Estimates, from a fitted model

Columns: ML-estimated band gap [eV]; ML-estimated bulk modulus K [gigapascals]; ML-estimated characteristic Debye temperature [K]; ML-estimated fusion temperature [kelvins]; ML-estimated volume per atom [Å³ per atom]
Sb2AuSe4Br: 1.3, 25, 150, 714, 27
KAgCrO4: 1.8, 33, 240, 874, 16.2
Te1.98NO0.02: 1.0, 25, 160, 584, 25
NaBiPbS3: 1.0, 38, 210, 1026, 25
Er(AlO2)3: 7.1, 190, 680, 2147, 10.3
GaAs0.42P0.58 (F-43m): 2.0, 80, 390, 1497, 21
Cd3Bi2(SCl4)2: 3.1, 30, 170, 776, 25
Sr4Bi3S8Cl: 1.4, 46, 240, 1368, 26
InHg4As3.4Br2.6: 1.6, 28, 140, 686, 27
BAs0.94Sb0.06Se4: 1.7, 18, 170, 747, 25
Na2Zn(SnTe3)2: 1.1, 19, 140, 764, 33
K2ZrS3: 2.5, 27, 240, 1251, 27
Cu2ZnSn0.09Ge0.91S4: 2.1, 80, 340, 1297, 18.9
triclinic CaGaAlSi2O8 (No. 2): 6.5, 90, 520, 1783, 12.8
NaMgN: 2.2, 75, 590, 1313, 13.6
MgNb2Pb3Se9: 1.0, 40, 180, 1148, 25